Estimates for ideal, clean interfaces

[surrogate r2SCAN+rVV10] Fm-3m VN(100) on F-43m LiAlGe(110) (remark: this method failed a lab check: work of separation): work of separation per unit area = 1.2 J m-2
[surrogate r2SCAN+rVV10] L12 ScRh3 (100) on top of cubic TiC (100): work of separation per unit area = 3.5 J m-2